formula	functional	interfacial energy [J/m^2]
Ag3Sn/3C-SiC(110) Schottky junction	ML-r²SCAN	2.28